Estimates, from a fitted model

Columns: ML-estimated energy of formation [eV per atom]; ML-estimated Debye temperature [K]; ML-estimated room-temperature thermal conductivity [W/(m K)]
AlCrO3 = -2.91, 820, 8
TeTlI2Bi = -0.40, 120, 0.39
Gd3ZrH13 = -0.56, 440, 3.3
AgCu2 (Fd-3m) = 0.03, 280, 260
ZrBr4 = -1.58, 130, 0.9
IrF4 = -1.48, 210, 3.3
Al2WS6 = -0.92, 250, 5.0
Cd(GaH4)2 = 0.10, 210, 2.7
CoIn2Te4 = -0.33, 180, 1.7
cubic Ge3Ir (Pm-3n, no. 223) = -0.11, 270, 8
Ca7Gd4Pt6O25 = -2.38, 390, 3.0
SrMgO2 = -3.03, 540, 5.7
CoIn = -0.03, 300, 25
IrH2 = 0.09, 340, 37
BaLa2F8 = -4.38, 320, 2.3
Eu2Se5O18 = -1.36, 270, 2.4